Learned estimates of DFT results for possibly hypothetical materials (not calculations)

Calculations on a Te vacancy (V_Te) in Tm₂Li₂SeTe₃ (#5) (in the growth that favours it most) with ML-r2SCAN with HSE06 band edges (remark: further charges may be stable) yield a formation energy at the VBM for charge state 0 of 2.22 eV.
Calculations on Ag₃CrV₃TaY₃ (#119) with ML-r2SCAN yield a spectral extent of optical hyperbolicity of 0.000 eV.
Calculations on Mg6(SiAs4O16)(AsO4) (Pm) with ML-r2SCAN yield an electron effective mass along the c axis of 1.73 m₀.
Calculations on Ni₈Ga₄Sc₆Mg₇ (#12) with ML-r2SCAN yield a N(EF) of 0.525 per eV per atom.